| Compound | Theory | Remark | Schottky barrier Φp [eV] |
|---|---|---|---|
| Zr2Ga on CdS(000-1) | ML-r2SCAN with HSE06 band edges | this method failed a lab check | 1.92 |
| CoIn2 on Si(001) | ML-r2SCAN with HSE06 band edges | this method failed a lab check | 0.56 |
| RhBi/6H-SiC(000-1) Schottky contact | ML-r2SCAN with HSE06 band edges | this method failed a lab check | 1.86 |
| TiB2 on 3C-SiC(001) | ML-r2SCAN with HSE06 band edges | this method failed a lab check | 1.91 |